Source of all values: a machine-learned model estimating the named method's output, not calculations or measurements. Some random noise has been added.

Evaluating the binding energy (cost of moving the two defects far apart, all species neutral) for Mo occupying one Zn site in the first coordination shell of In substituting for Zn in ZnO with ML-HSE06 gives about -0.04 eV.
Within ML-HSE06, the defect-pair binding energy (all species neutral, positive for attraction) for Se substituting for P and one Ru atom in an interstitial position in adjacent positions in the zinc-blende GaP lattice comes to 0.1 eV.
ML-HSE06 neutral complex binding energy for a single P atom replacing O paired with Ag occupying one Ge site at nearest-neighbour distance in quartz-type GeO2: about 6.0 eV.
In this work, the pairing energy (isolated neutral defects minus neutral pair, positive if bound) for a complex of F on the As sublattice and a single F interstitial at nearest-neighbour separation in zinc-blende BAs at the ML-HSE06 level is about 4.5 eV.
With the ML-HSE06 functional, the pairing energy (isolated neutral defects minus neutral pair, positive if bound) for a single S atom replacing O in the first coordination shell of the V_Sc defect in Sc2O3 (Ia-3) works out to 3.2 eV.
At the ML-HSE06 level, the neutral complex binding energy for the Sr monovacancy with an extra Nb atom between lattice sites as its nearest neighbour in SrTiO3 is about 7.3 eV.
In ML-HSE06, the neutral complex binding energy associated with the Al interstitial next to S substituting for P in zinc-blende InP is about 0.0 eV.
System: the vanadium interstitial next to interstitial S in HfSiO4 (remark: all defects neutral); functional: ML-HSE06; pairwise binding energy: 4.6 eV.
[ML-HSE06] The defect-defect binding energy for the nearest-neighbour pair of Cu at an interstitial site and the F interstitial in α-quartz SiO2 (remark: all defects neutral) is about 5.4 eV.
Question: For a complex of the Y_Ge substitutional defect and interstitial H at nearest-neighbour separation in GeO2 (P3121) (remark: all defects neutral), what is the defect-defect binding energy in ML-HSE06? Answer: about 4.39 eV.
The ML-HSE06 data give the neutral complex binding energy for the nearest-neighbour pair of Sn substituting for Zr and interstitial Ti in ZrO2 (P21/c) as 1.24 eV.
The ML-HSE06 data give the defect binding energy (pair and separate parts all uncharged, positive means bound) for Br occupying one Te site and the As_Cd substitutional defect on neighbouring sites in zinc-blende CdTe as 0.48 eV.
Estimated binding energy for one Sc atom in an interstitial position adjacent to substitutional Sb on the Zn site in InGaZnO4 (remark: all defects neutral) (ML-HSE06): about -0.7 eV.
The ML-HSE06 functional places the neutral-pair binding energy for cubic BN with the Cl-on-N substitution sitting right next to Cl occupying one N site at about 0.9 eV.
Within ML-HSE06, the defect-pair binding energy for a single F atom replacing Te immediately neighbouring Ru substituting for Cd in zinc-blende CdTe (remark: all defects neutral) comes to about 0.65 eV.
Modelling ZnSe containing an interstitial Ti atom and the Cr_Zn substitutional defect as nearest neighbours with ML-HSE06, one finds that the binding energy (separated minus paired, all defects neutral) is 2.63 eV.
